Learned estimates of DFT results

| Crystal | Symmetry | System | Theory | Remark | Result |
|---|---|---|---|---|---|
| amorphous In50Sn22Si20Al8 oxide | - | - | ML-DFT (r2SCAN) | a learned potential made the glass | static dielectric constant 12.5 |
| Zr21Sc3Ta4Ga2C25 | P-31m | - | ML-DFT (r2SCAN) | - | bulk modulus 209 GPa |
| PbSnO3/LaGaO3 heterojunction, pseudomorphic on LaInO3(001) | - | - | an ML model of a dielectric-dependent hybrid + spin-orbit coupling | this method failed a lab check | hole barrier from the first layer into the second 0.42 eV |
| LiCu4AgB2S4O4 | Pmm2 | - | ML-hybrid DFT (HSE06) | - | predicted band gap 0.04 eV |
| Li2SiN2 | I4/mmm | Zn on Li's site | ML-r2SCAN with HSE06 band edges | further charges may be stable | transition level above valence band (+1/0) 3.86 eV |
| NaFr3O2 | Ibam | - | ML-DFT (r2SCAN) | - | electronic permittivity by r2SCAN 4.03 |
| SnSr7Te8 | R3m | 300 K | ML-r2SCAN+rVV10 | - | isotopically pure lattice thermal conductivity 2.42 W/(m K) |
| RbErO2(0001)/Si(100) interface, fit 4 | - | - | ML-r2SCAN+rVV10 with HSE06 band edges | 4f levels left out | valence offset (film less substrate) -0.38 eV |
| SrBiTaO5 | P21 | - | ML-r2SCANh | without LO-TO splitting | highest zone-center phonon frequency 865 cm-1 |
| CsRbAgTeCl | Cmc21 | - | ML-optB86b-vdW | - | formation energy -1.18 eV/atom |
| a-Al2O3 with a crystalline MoC metal gate, with 4.5 O/nm² at the interface | - | - | ML-DFT (r2SCAN) | a learned potential made the glass; this method failed a lab check | effective work function 4.53 eV |
| ordered In0.5Al0.5P | P-4m2 | P_Al | ML-r2SCAN with HSE06 band edges | further charges may be stable | transition level above valence band (0/-1) 1.98 eV |